These calculated values have been blurred a little, so none is exact

Fe on Ga's site next to In on Ga's site in beta-Ga2O3 (space group C2/m) was studied in approximate HSE06, where its binding energy (positive if they attract) (Fermi level at the conduction band's bottom) equals 0.13 eV.

A defect pair of Ge incorporated on the Y sublattice and Al incorporated on the Y sublattice in cubic Y$_2$O$_3$ was studied in approximate HSE06, where its binding energy (positive if they attract) (Al_Y(0) + Ge_Y(-1) → Al_Y–Ge_Y(-1)) equals 0.36 eV.

Within approximate HSE06, Sc on Hf's site next to interstitial H in HfO2 (space group Pca21) is found to have a binding energy (positive if they attract) (Sc_Hf(-1) + H_i(+1) → Sc_Hf–H_i(0)) of 0.85 eV.

A defect pair of Ge incorporated on the Al sublattice and Ga incorporated on the Al sublattice in AlN was studied in approximate HSE06, where its binding energy (positive if they attract) (Ga_Al(0) + Ge_Al(-1) → Ga_Al–Ge_Al(-1)) equals -0.08 eV.

Within approximate HSE06, interstitial C diffusion in Si$_3$N$_4$ (space group #176) (β-phase, q = -2) is found to have a migration barrier (along [0 0 1]) of 2.5 eV.

A defect pair of Si incorporated on the B sublattice and Si incorporated on the B sublattice in cubic BAs (space group #216) was studied in approximate HSE06, where its transition level above valence band (+1/0) equals 1.51 eV.

Within approximate HSE06, a defect pair of an O-site vacancy and Cl incorporated on the O sublattice in sapphire (Al$_2$O$_3$) is found to have a binding energy (positive if they attract) (Cl_O(+1) + v_O(0) → Cl_O–v_O(+1)) of 0.14 eV.

Within approximate HSE06, an oxygen divacancy in InGaZnO$_4$ (space group #10) (long-range-ordered alloy) is found to have a binding energy (positive if they attract) (v_O(0) + v_O(0) → v_O–v_O(0)) of 0.46 eV.